# Approximate values from a learned model for real and hypothetical materials

* a-Ge38S41Si21: an ML model of a learned potential mass per unit volume 2.91 g cm⁻³
* Sr3LaSb3 [P21/c]: ML-hybrid DFT (HSE06) estimated electronic band gap 1.10 eV
* AlGaAs (18.75% Al)/In0.3125Ga0.6875As0.4375P0.5625 grown on GaAs(001): ML-HSE06 with spin–orbit coupling (remark: this method failed a lab check) valence band offset Ev(first layer) − Ev(second layer) 0.10 eV
* K2CeTiAl2As2O11 [I4/m, tetragonal]: ML-DFT (r2SCAN) enthalpy of formation -2.62 eV atom⁻¹
* a-SiCaPbOxNy (Si:Ca:Pb = 58:22:20, O:N = 53:47): ML-DFT (r2SCAN) (remark: a learned potential made the glass) zero-frequency dielectric constant 12.2
* V4Pt5Au [P4/mmm, tetragonal]: ML-DFT (r2SCAN) enthalpy of formation -0.55 eV atom⁻¹
* Y3Pd4Al [I4/mmm, tetragonal]: ML-DFT (r2SCAN) enthalpy of formation -0.85 eV atom⁻¹
* a-SiBaBOxNy (Si:Ba:B = 47:33:20, O:N = 40:60): ML-r2SCAN+rVV10 (remark: a learned potential made the glass) E 70 GPa
* La9Lu3Nb4O8 [C2/c]: ML-DFT (r2SCAN) intrinsic resistivity at 300 K 119 μΩ-cm
* InGaP (37.5% In)/AlAsP (6.25% P) grown on GaAs(001): ML-HSE06 with spin–orbit coupling (remark: this method failed a lab check) conduction band offset Ec(second layer) − Ec(first layer) -0.12 eV
* PbPt3 [P21/m, monoclinic]: ML-HSE06+D3 estimated electronic band gap 0.00 eV
* BaNi2InSn(100) slab [P4/nmm, tetragonal]: ML-DFT (r2SCAN) specific surface energy 0.81 J/m²
* K2SnSbH [P21/m]: ML-hybrid DFT (HSE06) estimated electronic band gap 0.96 eV
* ZrSiO4(110)/SnTe(100) heterojunction: ML-r2SCAN+rVV10 with HSE06 band edges valence band offset Ev(film) − Ev(substrate) -5.20 eV
* Al0.5Ga0.5As0.75P0.25/Al0.875Ga0.125As0.1875P0.8125 grown on AlSb(110): ML-HSE06 with spin–orbit coupling (remark: this method failed a lab check) conduction band offset Ec(second layer) − Ec(first layer) -0.01 eV
* a-Ge36S53Sb11: ML-r2SCAN+rVV10 (remark: a learned potential made the glass) formation energy per atom -0.18 eV atom⁻¹
* C13H9FN4O4 [P-1, triclinic]: ML-r2SCAN+rVV10 average electron effective mass 8.0 m0
* CsBa4Si5 [Pmmn, orthorhombic]: ML-hybrid DFT (HSE06) estimated electronic band gap 0.00 eV
* SrCuScTe3 [Pnma, orthorhombic]: ML-DFT (r2SCAN) valence-band hole effective mass 0.45 m0
* IrO2(110)/ferroelectric orthorhombic ZrO2(110) junction: ML-r2SCAN+rVV10 (remark: this method failed a lab check) ideal work of separation 2.21 J/m²
* Na3NbS4 [Fdd2, orthorhombic]: ML-r2SCAN and r2SCAN+rVV10 high-frequency dielectric constant 4.18
* Ca4Mg5Bi5P [P-3m1, trigonal]: ML-r2SCAN and r2SCAN+rVV10 high-frequency dielectric constant 10.6
* a-La0.47Sr0.33Si0.2O1.435: ML-DFT (r2SCAN) (remark: a learned potential made the glass) formation energy per atom -3.36 eV atom⁻¹
* Ca4Sb2O(001)/SrAgP(10-12) heterojunction: ML-r2SCAN+rVV10 with HSE06 band edges valence band offset Ev(film) − Ev(substrate) -0.77 eV
* Sr12Cu3Pd2Pt10N8 [I-43m, cubic]: ML-DFT (r2SCAN) enthalpy of formation -0.74 eV atom⁻¹
* AlB7Mo2As4O14 [R3, rhombohedral]: ML-r2SCAN+U (remark: without LO-TO splitting) top zone-centre optical mode 1415 cm-1
* Tl2ZrSe3(100) slab [P21/m, monoclinic], from the bulk band edges: ML-hybrid DFT (HSE06) ionisation energy 3.99 eV
* Ba4Mg3ZnFe6Co [P4/mmm, tetragonal]: ML-DFT (r2SCAN) estimated electronic band gap 0.00 eV
* CsAg2Au3 [Cmmm]: ML-DFT (r2SCAN) estimated electronic band gap 0.00 eV
* HfTi3W8 [R3m]: ML-DFT (r2SCAN) ωp 4.54 eV
* LaAl3C3(2-1-12) slab [P-31m, trigonal]: ML-DFT (r2SCAN) specific surface energy 1.24 J/m²
* Rh(111) on NaTaO3(001) (orthorhombic perovskite structure): ML-r2SCAN+rVV10 with HSE06 band edges n-type barrier height 0.68 eV